Surrogate-model predictions

compound & functional & remark & W_sep [J/m^2] \\
\hline
H-phase Ti2AlN (10-10)/monoclinic Pt6Si5 (001) & ML-r²SCAN+rVV10 & - & 2.5 \\
Fe (110)/Y-terminated YB2 (11−21) & ML-r²SCAN+rVV10 & this method has passed no lab check, and failed one on pairs that react & 2.9 \\
orthorhombic MgSiN2 (100)/cubic NaF (100) & ML-r²SCAN+rVV10 & - & 0.9 \\
Cmcm VB(001) on P63/mmc Mg(0001) & ML-r²SCAN+rVV10 & - & 2.7 \\
P63/mmc PtSb(10-11) on P42/mnm MgF2(100) & ML-r²SCAN+rVV10 & this method failed a lab check: work of separation & 0.4 \\
P4132 Ta3Al2C(110) on Fm-3m Ac(111) & ML-r²SCAN+rVV10 & - & 2.5 \\
cubic Ag2O (110)/PbFCl-type LaSF (001) & ML-r²SCAN+rVV10 & - & 1.2 \\
cubic TaN (100)/rhombohedral NaRhO2 (0001) & ML-r²SCAN+rVV10 & this method failed a lab check: work of separation & 0.5 \\
tetragonal MoSi2 (001)/PbFCl-type NdSF (001) & ML-r²SCAN+rVV10 & this method failed a lab check: work of separation & 1.1 \\
B1 LaBi (100)/3C-Ag (111) & ML-r²SCAN+rVV10 & - & 1.3 \\
orthorhombic K2S3 (110)/rhombohedral GeSb2Te4 (0001) & ML-r²SCAN+rVV10 & - & 0.2 \\
tetragonal TiAl3 (112)/orthorhombic AlGaN2 (100) [wurtzite (11-20)] & ML-r²SCAN+rVV10 & this method failed a lab check: work of separation & 2.6 \\
hexagonal C (0001)/orthorhombic RbO (011) & ML-r²SCAN+rVV10 & this method failed a lab check: work of separation & 0.3 \\
tetragonal MoO2 (101)/hexagonal V2AlC (0001) & ML-r²SCAN+rVV10 & - & 4.1 \\
R-3 BiI3(0001) on Fm-3m Cs2TeBr6(111) & ML-r²SCAN+rVV10 & - & 0.2 \\
P-3m1 ZrS2(0001) on P42/nmc HfO2(101) & ML-r²SCAN+rVV10 & - & 0.5 \\
cubic SrTl (111)/rock-salt NbN (100) & ML-r²SCAN+rVV10 & - & 1.2 \\
orthorhombic BaI2 (001)/cubic C (111) & ML-r²SCAN+rVV10 & - & 0.6 \\
rhombohedral YOF (0001)/rhombohedral RbLuO2 (10-14) & ML-r²SCAN+rVV10 & - & 0.5 \\
face-centered cubic Pb (100)/tetragonal NbP (103) & ML-r²SCAN+rVV10 & - & 1.2 \\
fcc Cu (100)/full-Heusler Co2MnAl (100) & ML-r²SCAN+rVV10 & - & 3.3 \\
Pm-3n Mo3Ga(110) on P-31m Ta2N(10-10) & ML-r²SCAN+rVV10 & - & 5.1 \\
cubic YPt3 (111)/tetragonal Nb5Si3 (110) & ML-r²SCAN+rVV10 & - & 4 \\
hexagonal FeSn (20-21)/rhombohedral RbSmSe2 (10-14) & ML-r²SCAN+rVV10 & this method failed a lab check: work of separation & 0.8 \\